Machine-learning estimates, not calculations

ML-estimated r2SCAN+rVV10 predicts that R-3c RhF3(0001) on R-3c AlF3(0001) has a work of separation of 0.75 J/m².
ML-estimated r2SCAN+rVV10 predicts that cubic VIr3 (110) on an orthorhombic BiVO4 (010) substrate (remark: this method failed a lab check: work of separation) has a work of separation of 1.85 J/m².